Properties predicted by machine learning for possibly hypothetical materials (not calculations).

Task: estimate the ML-r2SCAN+D4 result for NaUO₂(AsO₄)·4H₂O (P4/n).
Answer: bulk modulus K 32 GPa